{"formula": "a-Ge5Si19Se64S12", "xc": "an ML model of a learned potential", "ρ_mass [g/cm3]": 3.18}
{"formula": "PuZr8TaC8Bi2", "sg": "P3m1", "xc": "ML-DFT (r2SCAN)", "predicted E_gap [eV]": 0.00}
{"formula": "PbGeO3/YIn0.5Ga0.5O3 heterostructure grown on Sr0.5Pb0.5Ti0.75Ge0.25O3(001)", "xc": "an ML model of a dielectric-dependent hybrid + SOC", "remark": "this method failed a lab check", "conduction band offset of YGa0.5In0.5O3 with respect to PbGeO3 [eV]": 3.60}
{"formula": "YSn3/6H-SiC(000-1)", "xc": "ML-DFT (r2SCAN)", "areal energy density of the interface [J m⁻²]": 1.26}
{"formula": "Be13Si2P6", "sg": "I-43m", "xc": "ML-DFT (r2SCAN)", "predicted E_gap [eV]": 0.60}
{"formula": "Ti4Ga3", "sg": "P6/mmm", "xc": "ML-DFT (r2SCAN)", "ρ(300 K) [μΩ·cm]": 21.6}
{"formula": "amorphous 44.8Al2O3-40BaO-12Nb2O5-3.2Sc2O3 (mol%)", "xc": "ML-r2SCAN+rVV10", "remark": "a learned potential made the glass", "mass density ρm [g/cm3]": 4.02}
{"formula": "GaPSe4", "sg": "P2_1/c, No. 14", "xc": "ML-hybrid DFT (HSE06)", "predicted E_gap [eV]": 2.29}